Surrogate-model predictions

| compound | functional | remark | work per unit area to separate the interface into two free surfaces [J/m²] |
|---|---|---|---|
| orthorhombic NiSi (001)/tetragonal TaAs (001) stack | ML-r2SCAN+rVV10 | - | 4 |
| rhombohedral RbSmO2 (10-14)/cubic ScPtSb (110) stack | ML-r2SCAN+rVV10 | - | 1 |
| hexagonal Ru (0001)/cubic RuAl (111) stack | ML-r2SCAN+rVV10 | - | 4.7 |
| P-3m1 CaCd2P2(0001) on P-3m1 Ac2O3(0001) | ML-r2SCAN+rVV10 | - | 1.2 |
| tetragonal Fe2B (211)/cubic Na (100) stack | ML-r2SCAN+rVV10 | - | 1.3 |
| cubic FeNi3 (110)/rhombohedral TeO3 (0001) stack | ML-r2SCAN+rVV10 | this method failed a lab check: work of separation | 4.4 |
| Fm-3m Rh(111) on Pm-3m LaPd3(110) | ML-r2SCAN+rVV10 | - | 3.5 |
| Pm-3m HoRh(111) on P42/mnm TaO2(100) | ML-r2SCAN+rVV10 | - | 2.2 |